Please note that all values here are machine-learned estimates of the indicated method's results, not actual calculations or measurements. Some random noise has been added.

This section concerns the S2GaV complex in Ge, whose total neutral-cluster binding energy in estimated HSE06 is 5.0 eV.
The entry for the ScPt/Si(111) interface with the Co_i defect (remark: an idealized interface) records the estimated r2SCAN dopant segregation energy (best interface site relative to the semiconductor interior, negative if the interface is preferred) as -1.2 eV.
Using estimated HSE06, we find that the total association energy (energy released when the vacancy and all dopants come together, all species neutral) for a vacancy whose nearest neighbours include two P and one Si in germanium is about 2.49 eV.
Our estimated r2SCAN estimate of the relaxed work of separation (cost per unit area of detaching the film, with the impurity on the more favourable face) for Sb(0001) in contact with Pd2Si(11-21) (Fe2P structure) across an interface containing F at a dose of 9.4e14 cm^-2 (remark: not checked against measurements) is about 0.17 J/m2.
